In place of calculations or measurements, all entries below give a machine-learned model's estimate of what the named method would yield. Some random noise has been added.

We consider the TaGe2 (CrSi2 type)/Si(110) heterointerface hosting Te occupying one Si site (remark: an idealized interface), for which the estimated r2SCAN segregation energy is -2.2 eV.
We consider the Ag_i defect at the junction of EuSi2 (ThSi2 type) and Si(001) (remark: an idealized interface), for which the estimated r2SCAN bulk-to-interface transfer energy (dopant energy at the best interface site minus that in the semiconductor) is -2.57 eV.
System: the Ge-on-Si substitution in the interfacial region of Rh2Sn (relaxed from COD 1522864)/Si(111) (remark: an idealized interface); functional: estimated r2SCAN; segregation energy per atom (most stable interface position minus a position inside the semiconductor): about 0.13 eV.
The entry for the N interstitial at the buried interface of amorphous Zr0.9Al0.1O1.95-covered Si(001) (remark: an idealized interface; a learned potential made the glass) records the estimated r2SCAN segregation energy (dopant energy at the best interface site minus that inside the semiconductor) as -1.0 eV.
The estimated r2SCAN number for the interfacial segregation energy (energy at the preferred interface site, taking the semiconductor interior as zero) of Al occupying one Ge site at the ZrGe (FeB type)/Ge(001) interface (remark: an idealized interface) is -1.1 eV.
The entry for HfGa3 on Si(110) with an interstitial S atom at the interface (remark: an idealized interface) records the estimated r2SCAN interface segregation energy (lowest-energy interface site minus semiconductor bulk site) as -2.8 eV.
Method: estimated r2SCAN; property: dopant segregation energy (best interface site relative to the semiconductor interior, negative if the interface is preferred); structure: an interstitial O atom at the junction of In and Si(111) (remark: an idealized interface); value: -0.4 eV.
Q: What is the estimated r2SCAN interface segregation energy for the F_i defect located at the SiGe(110)/Ba boundary (remark: an idealized interface)? A: -3.40 eV.
If you need the interface segregation energy (lowest-energy interface site minus semiconductor bulk site) for one Pt atom in an interstitial position at the interface between Mo3Si (A15) and SiGe(110) (remark: an idealized interface), estimated r2SCAN gives about -2.5 eV.
In the case of Cu at an interstitial site placed at the Er5Si3 (Mn5Si3 type)-on-Si(001) interface (remark: an idealized interface), the dopant segregation energy (best interface site relative to the semiconductor interior, negative if the interface is preferred) from estimated r2SCAN is -2.0 eV.
